These calculated values have been blurred a little, so none is exact

approximate HSE06 gives a Mg_B-Si_B pair in cubic boron nitride (BN) (F-43m, #216) a binding energy (positive if they attract) (Fermi level at the conduction band's bottom) of 0.81 eV.
approximate HSE06 gives a v_Si center in 3C-silicon carbide (F-43m, #216) (remark: v_Si can rearrange into a lower defect) a transition level above valence band (0/-1) of 1.27 eV.
approximate HSE06 predicts that a Mg_Hf-Ti_Hf pair in ferroelectric orthorhombic hafnium dioxide (remark: Mg_Hf–Ti_Hf(-4) may not be converged) has a transition level above valence band (-3/-4) of 5.79 eV.
approximate HSE06 predicts that N on O's site next to N on O's site in hexagonal La2O3 (P-3m1) (remark: a level of N_O–N_O may be missing) has a binding energy (positive if they attract) (between neutral defects) of 0.74 eV.
approximate HSE06 gives C on N's site next to interstitial H in wurtzite AlN (P63mc) a transition level below conduction band (0/-2) of 0.73 eV.
approximate HSE06 predicts that Be_i migration in zinc blende boron arsenide (q=+2) has a migration barrier (in all three dimensions) of 1.18 eV.
approximate HSE06 predicts that a v_W-H_i pair in 2H-tungsten diselenide has a binding energy (positive if they attract) (v_W(0) + H_i(+1) → v_W–H_i(+1)) of 0.79 eV.
approximate HSE06 predicts that a B_Si-v_Ge pair in zinc blende SiGe (F-43m, #216) (compositionally ordered alloy) (remark: B_Si–v_Ge(0) can rearrange into a lower defect; B_Si–v_Ge(-1) can rearrange into a lower defect) has a transition level above valence band (0/-1) of 0.26 eV.
approximate HSE06 gives W on Hf's site next to a vacancy of O in HfZrO4 (Pc) (an ordered alloy) (remark: some electrons of W_Hf–v_O(-4) may be the host's own; some electrons of W_Hf(-3) may be the host's own) a binding energy (positive if they attract) (W_Hf(-3) + v_O(-1) → W_Hf–v_O(-4)) of 1.79 eV.
approximate HSE06 gives an Al_Mg-v_O pair in B1 magnesia a binding energy (positive if they attract) (Al_Mg(+1) + v_O(+2) → Al_Mg–v_O(+3)) of -0.85 eV.
approximate HSE06 gives an Al_C-B_C pair in cubic carbon (C) (Fd-3m, #227) a binding energy (positive if they attract) (Al_C(-1) + B_C(-1) → Al_C–B_C(-2)) of -3.19 eV.
approximate HSE06 predicts that a Ti_Mo-v_Mo pair in 2H-molybdenum(IV) sulfide has a binding energy (positive if they attract) (Ti_Mo(0) + v_Mo(0) → Ti_Mo–v_Mo(0)) of 1.23 eV.
approximate HSE06 predicts that a Ga_Sn-Sb_Sn pair in rutile stannic oxide has a binding energy (positive if they attract) (Ga_Sn(0) + Sb_Sn(+1) → Ga_Sn–Sb_Sn(+1)) of 0.2 eV.
approximate r2SCAN gives Mn migration by the vacancy mechanism in Ag (Fm-3m) (fcc, on Ag's site, paired with a vacancy of Ag) a migration barrier (in all three dimensions) of 0.47 eV.
approximate r2SCAN gives H_i migration in monoclinic zirconium oxide (q=+1) a migration barrier (within the (1 0 0) plane) of 0.61 eV.
approximate HSE06 predicts that a Cl_S-H_i pair in 2H-tungsten disulphide has a binding energy (positive if they attract) (Cl_S(0) + H_i(0) → Cl_S–H_i(0)) of 1.17 eV.
approximate HSE06 predicts that a Mo_In-Zn_In pair in cubic indium sesquioxide has a binding energy (positive if they attract) (Mo_In(+2) + Zn_In(-1) → Mo_In–Zn_In(+1)) of 1.06 eV.
approximate r2SCAN gives nickel-vacancy-assisted migration of nickel-site copper in fcc nickel a migration barrier (in all three dimensions) of 0.98 eV.
approximate HSE06 predicts that a P_Ge-S_Ge pair in diamond-cubic germanium has a binding energy (positive if they attract) (between neutral defects) of 0.97 eV.
approximate r2SCAN gives Cr migration by the vacancy mechanism in Mo (Im-3m) (bcc, on Mo's site, paired with a vacancy of Mo) a migration barrier (in all three dimensions) of 1.5 eV.
approximate HSE06 predicts that a Fe_Ga-Mg_Ga pair in hexagonal gallium(III) nitride has a binding energy (positive if they attract) (Fe_Ga(0) + Mg_Ga(0) → Fe_Ga–Mg_Ga(0)) of 0.21 eV.
approximate HSE06 gives a Be_Ga-Fe_Ga pair in monoclinic gallia a binding energy (positive if they attract) (between neutral defects) of 0.59 eV.
approximate HSE06 predicts that a Ti_Al-Zr_Al pair in corundum (aluminium oxide) has a binding energy (positive if they attract) (Ti_Al(-1) + Zr_Al(0) → Ti_Al–Zr_Al(-1)) of 1.46 eV.
approximate HSE06 predicts that a Bi_Si-Sb_Si pair in c-silicon has a transition level above valence band (+1/0) of 0.96 eV.